Estimated by a model fitted to DFT

We ran ML-estimated r2SCAN+rVV10 on the CoAl(110)/ZrN(110) interface (remark: this method has passed no lab check, and failed one on pairs that react) and found that its interfacial work of separation is 3.23 J m⁻².

We ran ML-estimated r2SCAN+rVV10 on cubic Fe(110) with a cubic Pb(111) overlayer and found that its interfacial work of separation is 2.48 J m⁻².

When hexagonal BaAgP(0001) with a trigonal TiTe$_{2}$(0001) overlayer is calculated with ML-estimated r2SCAN+rVV10 (remark: this method failed a lab check: work of separation), the interfacial work of separation is 0.71 J m⁻².

We ran ML-estimated r2SCAN+rVV10 on Pnma Sr3GeO(100) on Fm-3m SrCl2(110) and found that its interfacial work of separation is 0.71 J m⁻².

When orthorhombic SnWO$_{4}$(010) with a rhombohedral MgPdF$_{6}$(01-12) overlayer is calculated with ML-estimated r2SCAN+rVV10, the interfacial work of separation is 1.67 J m⁻².

We ran ML-estimated r2SCAN+rVV10 on Fd-3m PrPt2(111) on P6222 NbGe2(0001) and found that its interfacial work of separation is 3.09 J m⁻².

We ran ML-estimated r2SCAN+rVV10 on orthorhombic PdGe(101) with a cubic PdAs$_{2}$(110) overlayer and found that its interfacial work of separation is 1.67 J m⁻².

We ran ML-estimated r2SCAN+rVV10 on orthorhombic ZrSi$_{2}$(001) with a cubic Cu$_{3}$Au(100) overlayer and found that its interfacial work of separation is 3.13 J m⁻².